Task: estimate the ML-r2SCAN+rVV10 result for As2 La1 P4 Y1 in I4/mmm, No. 139.
Answer: interband ε_2 at 0.75 eV 24.3

Task: estimate the ML-DFT-r2SCAN result for Ga3 La2 Rh4 in Cmce, No. 64.
Answer: interband ε_2 at 0.75 eV 46.7

Task: estimate the ML-DFT-r2SCAN result for Ge4 Ta3 Y2 in P21/c, No. 14.
Answer: interband ε_2 at 0.75 eV 33.1

Q: What does ML-DFT-r2SCAN give for LaMg2PtGa in I4mm?
A: The interband ε_2 at 0.75 eV is 43.0.

Task: estimate the ML-DFT-r2SCAN result for Cu3 Ti2 in P4/nmm, No. 129.
Answer: interband ε_2 at 0.75 eV 28.1

Task: estimate the ML-DFT-r2SCAN result for Er1 In2 Sn1 in P4/mmm, No. 123.
Answer: interband ε_2 at 0.75 eV 51

Q: What does ML-DFT-r2SCAN give for Be3Tl4Co15B2 in R-3?
A: The interband ε_2 at 0.75 eV is 55.

Task: estimate the ML-DFT-r2SCAN result for Sr7Mg3Mn3Ge2Pt3C3 in P4/mmm.
Answer: interband ε_2 at 0.75 eV 19.1

Task: estimate the ML-DFT-r2SCAN result for Ga4 In5 Zr2 in C2/m, No. 12.
Answer: interband ε_2 at 0.75 eV 68

Q: What does ML-DFT-r2SCAN give for In8 Ni3 Sr3 in Immm, No. 71?
A: The interband ε_2 at 0.75 eV is 41.9.

Q: What does ML-DFT-r2SCAN give for Al1 Cu1 Ir1 Zn1 in R3m, No. 160?
A: The interband ε_2 at 0.75 eV is 32.5.

Task: estimate the ML-DFT-r2SCAN result for Ga1 La3 Li2 in Cmmm, No. 65.
Answer: interband ε_2 at 0.75 eV 43.4

Q: What does ML-DFT-r2SCAN give for Mo2 N4 Sc1 in Pnnm, No. 58?
A: The interband ε_2 at 0.75 eV is 4.78.

Q: What does ML-DFT-r2SCAN give for Nb2TeSe2O in Pca21?
A: The interband ε_2 at 0.75 eV is 10.9.

Task: estimate the ML-DFT-r2SCAN result for As3 Ba1 Cu11 Se15 in R3m, No. 160.
Answer: interband ε_2 at 0.75 eV 12.2

Q: What does ML-DFT-r2SCAN give for As2 Cu2 Sr1 in I4/mmm, No. 139?
A: The interband ε_2 at 0.75 eV is 17.3.